Ti<sub>5</sub>Sn<sub>3</sub>/N-terminated diamond (001) interface; ML-DFT-r2SCAN; specific interface energy γ<sub>i</sub>: 1.51 J m⁻²
YRh/silicon (001) interface, with segregated Au; ML-DFT-r2SCAN; specific interface energy γ<sub>i</sub>: -0.24 J m⁻²